Surrogate-model predictions

Pt on C's site next to interstitial H in 3C-SiC (F-43m) was studied in ML-estimated HSE06 (remark: shallow levels aren't counted), where its transition level below conduction band (0/-1) equals 0.51 eV.

The first-neighbour pair formed by O occupying one N site and the F_N substitutional defect in bulk hexagonal BN was studied in ML-estimated HSE06 (remark: shallow levels aren't counted), where its location of ε(+3/+2) above the valence band edge equals 1.42 eV.

C at an O site next to a Na atom occupying a Zn site in wurtzite ZnO (P63mc) was studied in ML-HSE06 (remark: shallow levels aren't counted), where its transition level above valence band (+1/0) equals 1.48 eV.

Within ML-HSE06, W at a site normally held by Ge adjacent to the Cl_i defect in hexagonal GeO2 is found to have a binding energy for E_F pinned at mid-gap of 0.99 eV.

Within surrogate HSE06, the first-neighbour pair formed by Sc substituting for Mg and C on the Mg sublattice in rock-salt MgO is found to have a binding energy of the -2 complex of 2.21 eV.

A nearest-neighbor pair of a V_Ga vacancy and a S_N substitution in wurtzite GaN (P63mc) was studied in surrogate HSE06, where its binding energy at E_F = mid-gap equals 2.35 eV.

The interstitial Pd atom, q = 0 in rhombohedral LiTaO3 was studied in ML-r2SCAN, where its hopping barrier for long-range diffusion equals 0.76 eV.

Within ML-r2SCAN, interstitially diffusing Zn in charge state 0 in ZrO2 (P21/c) (monoclinic) is found to have a migration barrier of 2 eV.

Vacancy-assisted Si on O sites (with V_O) in charge state 0 in tetragonal SrTiO3 was studied in ML-r2SCAN, where its kinetic barrier to long-range diffusion equals 1.57 eV.

Within ML-predicted HSE06, the Si_Zn-Cl_i pair in zinc-blende ZnSe (remark: shallow levels aren't counted) is found to have a ε(+1/-1) above the valence band maximum of 2.28 eV.

Within ML-predicted HSE06, Zn atom at an interstitial site in the 0 charge state in AlAs (zinc-blende) is found to have a migration barrier of 0.88 eV.

The first-neighbour pair formed by interstitial Mn and an empty Ge lattice site in germanium was studied in surrogate HSE06, where its complex binding energy for total charge -2 equals 2.58 eV.

The As_N-H_i pair in β-Si3N4 (P63/m) was studied in ML-HSE06, where its energy gain upon As_N(0) + H_i(+1) → As_N–H_i(+1) equals 0.37 eV.

Within ML-estimated HSE06, the nearest-neighbour configuration of F at an interstitial site and an interstitial O atom in low quartz (SiO2) (remark: shallow levels aren't counted) is found to have a 0/-1 charge-state transition energy above the VBM of 3.04 eV.

A single Cr interstitial directly beside P substituting for O in ferroelectric orthorhombic HfO2 was studied in ML-HSE06, where its binding energy associated with P_O(-1) + Cr_i(0) → P_O–Cr_i(-1) equals 0.72 eV.

The Si_As substitutional defect as a nearest neighbour of a single Sr atom replacing Ga in zinc-blende GaAs was studied in ML-estimated HSE06, where its binding energy (positive if they attract) (Si_As(-1) + Sr_Ga(-1) → Si_As–Sr_Ga(-2)) equals -0.55 eV.